Estimates from a network trained on simulations for materials that may not exist (not simulated directly).

[ML-r2SCAN with hybrid band edges] a-Ba0.6Ta0.4O1.6 deposited on ML molybdenum ditelluride (remark: a learned potential made the glass; this method failed a lab check): conduction band offset (barrier for electrons) = 2.91 eV
[ML-r2SCAN with hybrid band edges] amorphous Si0.6Sc0.4N1.2 on monolayer WS2 (remark: a learned potential made the glass; this method failed a lab check): conduction band offset (barrier for electrons) = 1.25 eV
[ML-r2SCAN with hybrid band edges] a-Y0.9Ba0.1O1.45 deposited on 4H-SiC (remark: a learned potential made the glass; this method failed a lab check): conduction band offset (barrier for electrons) = -0.19 eV
[ML-r2SCAN with hybrid band edges] a-Hf0.8Ga0.2O1.38N0.35 deposited on gallium nitride (remark: a learned potential made the glass; this method failed a lab check): conduction band offset (barrier for electrons) = 1.31 eV
[ML-r2SCAN with hybrid band edges] amorphous Sc0.6N0.4O1.5 on GaN (remark: a learned potential made the glass; this method failed a lab check): conduction band offset (barrier for electrons) = 1.57 eV
[ML-r2SCAN with hybrid band edges] a-Ca0.6Tb0.4O1.2 deposited on silicon (remark: a learned potential made the glass; this method failed a lab check; 4f levels left out): conduction band offset (barrier for electrons) = 1.27 eV
[ML-r2SCAN with hybrid band edges] amorphous Sc0.9Zr0.1Se1.55 on Si (remark: a learned potential made the glass; this method failed a lab check): conduction band offset (barrier for electrons) = 0.91 eV
[ML-r2SCAN with hybrid band edges] a-Zr0.6Al0.4O1.8 deposited on SiGe (remark: a learned potential made the glass; this method failed a lab check): conduction band offset (barrier for electrons) = 1.78 eV
[ML-r2SCAN with hybrid band edges] amorphous MgO on InGaP2 (remark: a learned potential made the glass; this method failed a lab check): conduction band offset (barrier for electrons) = 1.43 eV
[ML-r2SCAN with hybrid band edges] amorphous Si1Te1.45N0.36 on Ga2AsP (remark: a learned potential made the glass; this method failed a lab check): conduction band offset (barrier for electrons) = 0.97 eV
[ML-r2SCAN with hybrid band edges] amorphous Al0.8Gd0.2O1.5 on GaN (remark: a learned potential made the glass; this method failed a lab check): conduction band offset (barrier for electrons) = 2.41 eV
[ML-r2SCAN with hybrid band edges] a-Al0.5Si0.5O1.27N0.32 deposited on ML tungsten disulfide (remark: a learned potential made the glass; this method failed a lab check): conduction band offset (barrier for electrons) = 1.99 eV
[ML-r2SCAN with hybrid band edges] a-Si0.8P0.2O2.1 deposited on indium phosphide (remark: a learned potential made the glass; this method failed a lab check): conduction band offset (barrier for electrons) = 4.46 eV
[ML-r2SCAN with hybrid band edges] a-Ga2Ge2O7 deposited on 3C-SiC (remark: a learned potential made the glass; this method failed a lab check): conduction band offset (barrier for electrons) = 0.16 eV
[ML-r2SCAN with hybrid band edges] a-InO1.29N0.14 deposited on ML molybdenum diselenide (remark: a learned potential made the glass; this method failed a lab check): conduction band offset (barrier for electrons) = -1.20 eV
[ML-r2SCAN with hybrid band edges, after melting in r2SCAN] a-Zn0.9Al0.1O1.05 deposited on silicon (remark: this method failed a lab check): conduction band offset (barrier for electrons) = -0.72 eV
[ML-r2SCAN with hybrid band edges] a-Y0.7Nd0.3O1.5 deposited on gallium nitride (remark: a learned potential made the glass; this method failed a lab check; 4f levels left out): conduction band offset (barrier for electrons) = 1.38 eV
[ML-r2SCAN with hybrid band edges] a-Er0.7Zr0.3O1.65 deposited on ML molybdenum diselenide (remark: a learned potential made the glass; this method failed a lab check; 4f levels left out): conduction band offset (barrier for electrons) = 2.73 eV
[ML-r2SCAN with hybrid band edges] amorphous Ti0.8Ta0.2O2.1 on Si (remark: a learned potential made the glass; this method failed a lab check): conduction band offset (barrier for electrons) = 0.19 eV
[ML-r2SCAN with hybrid band edges] a-Al0.8Ca0.2O1.4 deposited on ML tungsten disulfide (remark: a learned potential made the glass; this method failed a lab check): conduction band offset (barrier for electrons) = 2.40 eV
[ML-r2SCAN with hybrid band edges] amorphous Lu2O3 on InGaP2 (remark: a learned potential made the glass; this method failed a lab check): conduction band offset (barrier for electrons) = 1.65 eV
[ML-r2SCAN with hybrid band edges] amorphous AlLaO3 on monolayer MoSe2 (remark: a learned potential made the glass; this method failed a lab check): conduction band offset (barrier for electrons) = 2.95 eV
[ML-r2SCAN with hybrid band edges] a-Ta0.8Y0.2O2.3 deposited on ML tungsten diselenide (remark: a learned potential made the glass; this method failed a lab check): conduction band offset (barrier for electrons) = 0.59 eV
[ML-r2SCAN with hybrid band edges] a-Zr0.9Sc0.1O1.95 deposited on 4H-SiC (remark: a learned potential made the glass; this method failed a lab check): conduction band offset (barrier for electrons) = 0.32 eV
[ML-r2SCAN with hybrid band edges] a-Sc0.8La0.2O1.09N0.27 deposited on gallium nitride (remark: a learned potential made the glass; this method failed a lab check): conduction band offset (barrier for electrons) = 1.33 eV
[ML-r2SCAN with hybrid band edges] a-TmO1.29N0.14 deposited on 4H-SiC (remark: a learned potential made the glass; this method failed a lab check; 4f levels left out): conduction band offset (barrier for electrons) = -0.04 eV
[ML-r2SCAN with hybrid band edges] amorphous Si0.7Ti0.3O2 on monolayer MoTe2 (remark: a learned potential made the glass; this method failed a lab check): conduction band offset (barrier for electrons) = 0.88 eV
[ML-r2SCAN with hybrid band edges] a-Pr0.9Nb0.1O1.6 deposited on gallium nitride (remark: a learned potential made the glass; this method failed a lab check; 4f levels left out): conduction band offset (barrier for electrons) = 1.55 eV
[ML-r2SCAN with hybrid band edges] amorphous MgSrO2 on 4H-SiC (remark: a learned potential made the glass; this method failed a lab check): conduction band offset (barrier for electrons) = -0.22 eV
[ML-r2SCAN with hybrid band edges] a-Ti0.8Si0.2O2 deposited on ML tungsten disulfide (remark: a learned potential made the glass; this method failed a lab check): conduction band offset (barrier for electrons) = 0.27 eV
[ML-r2SCAN with hybrid band edges] a-Be0.7Sr0.3O deposited on 4H-SiC (remark: a learned potential made the glass; this method failed a lab check): conduction band offset (barrier for electrons) = 0.84 eV
[ML-r2SCAN with hybrid band edges] a-In2Ti2O7 deposited on ML tungsten diselenide (remark: a learned potential made the glass; this method failed a lab check): conduction band offset (barrier for electrons) = -0.20 eV